Properties predicted by machine learning for real and hypothetical materials

At the ML model of a dielectric-dependent hybrid+SOC level, the silver niobate/calcium titanate heterojunction, strained to Sr0.5Pb0.5HfO3 (001) (remark: this method failed a lab check) shows a hole barrier from the first layer into the second of 0.57 eV.